Approximate values from a learned model for possibly hypothetical materials

MgSbSe2F [No. 12] / ML-r2SCAN+rVV10 shifted to the HSE06 gap / birefringence at 589 nm 1.27
Cu3NiO4 [No. 215] / ML-r2SCAN+U / lead of parallel spins over the best other order -31 meV per magnetic atom
TeSeO4 [Pmmn] / ML-r2SCAN+rVV10 / gap slope with pressure -55 meV/GPa
CaFeSe2 [No. 12] / ML-HSE06 / refractive index 2.50
La2PrIn3As2P4O24 [No. 119] / ML-r2SCAN / largest longitudinal g 31 mV m/N
BiLi3Cr4O12 [Im-3] / ML-r2SCAN+U / bulk over shear modulus 1.72
MnCo3Te4 [No. 8] / ML-HSE06 / predicted least direct gap 1.23 eV
ScIn3Te6 [P-31c] / ML-r2SCAN+rVV10 / net magnetic moment 0.000 μB per atom
KSrInCl6 [No. 149] / ML-r2SCAN+rVV10 shifted to the HSE06 gap / refractive index at 589 nm (across c) 1.67
Sc5Ni2Ru [No. 140] / ML-r2SCAN (remark: probably metallic, and in good metals electrons carry most of the heat) / minimum lattice thermal conductivity 0.725 W/(m K)
C3H4CrO5 [Pc] / ML-r2SCAN+U+rVV10 / hole mass (along c) 14.1 m_e
I4/mcm SrS2(112) on I41/amd ZrSiO4(100) / ML-r2SCAN+rVV10 / shortest distance across 2.44 Å
Co3AlCu4 [Cmmm] / ML-r2SCAN / bulk over shear modulus 2.40
AsN2O7 [P1] / ML-HSE06 / refractive index 1.67
Pt (111)/SrAu2V4 (001) (Fddd) / ML-r2SCAN+rVV10 with HSE06 band edges (remark: this method failed a lab check) / hole barrier 0.41 eV
AcScO3 [Pnma], (121) surface / ML-r2SCAN / filled surface states above valence top 0.312 eV
Si15Ni6Ge15As4 [No. 1] / ML-r2SCAN / states at the Fermi level 0.115 per eV per atom
YbSi2 (11-21)/Te (10-10) stack, lattice match 2 / ML-r2SCAN+rVV10 / interface dipole -0.52 eV
ScZrAsSb3 [No. 47] / ML-r2SCAN / cohesive energy 4.12 eV/atom
MnRbNpF6 [No. 149] / ML-HSE06 / birefringence 0.040
WSeO4 [No. 9] / ML-r2SCAN+SOC / valence spin splitting 5.14 meV
MgMn2SnO6 [No. 12] / ML-r2SCAN+U / Poisson ratio 0.282
Cs2RbK3F6 [No. 12] / ML-r2SCAN shifted to the HSE06 gap / refractive index at 589 nm 1.46
La2Mg16Ga [R3m] / ML-r2SCAN / resistivity times mean free path along worst axis 35.4 ×10⁻¹⁶ Ω m²
LaRh4Zn2Sn [No. 123] / ML-r2SCAN / elastic constant (C33) 189 GPa
Sc4Rh2Pt3 [No. 12] / ML-r2SCAN / reflectance (450 nm) 43.1 %
Nb3Co4Zn2 [No. 164] / ML-r2SCAN / interband ε2 (1.5 eV) 28.4
Sr2CrRe2O12 [Pba2] / ML-DD-r2SCANH with spin-orbit coupling / excess of the least direct gap over the band gap by DD-r2SCANH 0.010 eV
V4Ni2Hf3 [No. 71] / ML-r2SCAN / states at Fermi level 0.91 per eV per atom
MgFe2C2 [No. 139] / ML-r2SCAN / interband ε2 (1 eV) 24.1
LiBa2Br5 [Immm] / ML-r2SCAN+rVV10 shifted to the HSE06 gap / birefringence at 589 nm 0.032
V4TaNb3N8 [No. 166] / ML-r2SCAN / mean sound speed 5.21 km/s